These calculated values have been blurred a little, so none is exact.

For Fe diffusing interstitially in zinc oxide (P6$_3$mc, wurtzite, q=+2, unpaired electrons: 4), approximate DFT-r2SCAN gives the upper bound on the migration barrier (in all three dimensions) as 0.90 eV.
Checked the approximate DFT-r2SCAN upper bound on the migration barrier (in all three dimensions) for S diffusing interstitially in zirconia (P2$_1$/c, monoclinic, q=-2) (remark: r2SCAN's barrier changed by +0.90 eV from the smaller supercell to the larger, so it may not be converged in the cell's size; The r2SCAN search in 240 sites also met a path whose top is at only about 1.1 eV) and got about 3.6 eV.
Approximate DFT-r2SCAN puts the upper bound on the migration barrier (within the (1 0 0) plane) for Ge diffusing interstitially in disilicon dinitride oxide (Cmc2$_1$, orthorhombic, q=0) at 3.93 eV.
If you need the upper bound on the migration barrier (in all three dimensions) for Pt diffusing interstitially in lanthanum oxide (P-3m1, hexagonal, q=0), approximate DFT-r2SCAN gives 1.7 eV.
Within the approximate DFT-r2SCAN approximation, the upper bound on the migration barrier (in all three dimensions) for diffusion of C-site B via C vacancies in silicon carbide (P6$_3$mc, 4H, q=+1) takes the value about 5.5 eV.
Checked the approximate DFT-r2SCAN upper bound on the migration barrier (in all three dimensions) for Cr diffusing interstitially in yttrium fluoride (Pnma, orthorhombic, q=+3, unpaired electrons: 3) (remark: The lowest form's or the saddle's largest moves, in the smaller cell and then in HSE06, add up to over 0.8 Å, so HSE06's value is less sure) and got about 2.7 eV.
The predicted upper bound on the migration barrier (in all three dimensions) for Ag diffusing interstitially in beryllium oxide (P6$_3$mc, wurtzite, q=0, unpaired electrons: 1), using approximate DFT-r2SCAN, is about 2.04 eV.
The approximate DFT-r2SCAN functional places the upper bound on the migration barrier (in all three dimensions) for diffusion of Al-site Zr via Al vacancies in alumina (C2/m, θ-phase, q=-2) at 3.54 eV.
Here the upper bound on the migration barrier (within the (0 1 0) plane) for Ag diffusing interstitially in HZO (Pc, ordered ferroelectric, q=+1) is given by approximate DFT-r2SCAN as 1.33 eV.
Note on Li diffusing interstitially in hafnium oxide (P2$_1$/c, monoclinic, q=+1): upper bound on the migration barrier (in all three dimensions) with approximate DFT-r2SCAN is about 2.8 eV.
If you need the upper bound on the migration barrier (within the (0 1 0) plane) for Ga diffusing interstitially in HZO (Pc, ordered ferroelectric, q=+3), approximate DFT-r2SCAN gives 2.58 eV.
The value we adopt for the approximate DFT-r2SCAN upper bound on the migration barrier (in all three dimensions) of Si diffusing interstitially in tin dioxide (P4$_2$/mnm, rutile, q=+4) (remark: In r2SCAN a form with the displaced host atom further from the guest, or the host further rearranged, lies up to 0.2 eV below the lowest compact form) is 2.21 eV.
The approximate DFT-r2SCAN functional places the upper bound on the migration barrier (in all three dimensions) for Be diffusing interstitially in silicon carbide (P6$_3$mc, 4H, q=+2) at 2.33 eV.
According to approximate DFT-r2SCAN, the upper bound on the migration barrier (in all three dimensions) for diffusion of Zn-site Ni via Zn vacancies in zinc oxide (P6$_3$mc, wurtzite, q=-2, unpaired electrons: 2) equals 1.18 eV.
In the approximate DFT-r2SCAN description of K diffusing interstitially in HZO (Pc, ordered ferroelectric, q=+1), the upper bound on the migration barrier (in all three dimensions) is 2.44 eV.
As for N diffusing interstitially in gallium oxide (C2/m, β-phase, q=+1, unpaired electrons: 2) (remark: If the spin changes on the way, to 0 unpaired electrons, the barrier in r2SCAN could be as low as 1.16 eV, or lower if opposite spins part; If the spin changes on the way, to 0 unpaired electrons, the barrier in HSE06 could be as low as 1.17 eV, or lower if opposite spins part; In r2SCAN, in the smaller cell, this record's own spin lies at only 1.11 eV at the highest saddle of the path with 0 unpaired electrons), the upper bound on the migration barrier (in all three dimensions) with approximate DFT-r2SCAN comes out at 2.9 eV.
Note that the approximate DFT-r2SCAN upper bound on the migration barrier (in all three dimensions) for diffusion of O-site S via O vacancies in hafnium oxide (Pca2$_1$, polar orthorhombic, q=+2) is 2.16 eV.
